{"compound": "Ba2MnSi2O7", "space_group": "P-421m", "system": "(111) surface, from the bulk band edges", "method": "ML-r2SCAN+U", "ionization potential [eV]": 4.4}
{"compound": "Cu2CdSiTe4", "space_group": "I-42m", "method": "ML-DFT-PBEsol", "modulus of rigidity (G) [GPa]": 23}
{"compound": "Pm-3m Ca3PN(110) on P21 HfZrO4(001) [ferroelectric hafnia (100)]", "method": "ML-r2SCAN+rVV10 with HSE06 band edges", "valence-band edge of Ca₃PN above that of HfZrO₄ [eV]": 4.8}
{"compound": "amorphous aluminum-arsenic-antimony (10 at.% Al, 18 at.% As and 72 at.% Sb)", "method": "ML-r2SCAN+rVV10", "remark": "a learned potential made the glass", "density (d) [g/cc]": 5.7}
{"compound": "V15WN16", "space_group": "Cmmm", "system": "(110) surface", "method": "ML-RPBE", "RPBE-calculated oxygen adsorption energy ΔE_O* [eV]": -1.3}
{"compound": "junction between In₀.₃₇₅Ga₀.₆₂₅As₀.₃₇₅Sb₀.₆₂₅ and In₀.₁₈₇₅Al₀.₈₁₂₅As₀.₁₈₇₅Sb₀.₈₁₂₅ grown on GaSb(001)", "method": "ML-HSE06 + spin-orbit coupling", "remark": "this method failed a lab check", "valence-band edge of In₀.₃₇₅Ga₀.₆₂₅As₀.₃₇₅Sb₀.₆₂₅ above that of In₀.₁₈₇₅Al₀.₈₁₂₅As₀.₁₈₇₅Sb₀.₈₁₂₅ [eV]": 0.3}
{"compound": "Cu2NiTeO6", "space_group": "I212121", "method": "ML-r2SCAN+U", "remark": "without LO-TO splitting", "highest Γ-point phonon frequency [cm^-1]": 703}
{"compound": "amorphous Ge24Al19Se57", "method": "ML-DFT-HSE06", "remark": "a learned potential made the glass", "estimated E_gap (excl. tail states) [eV]": 2.4}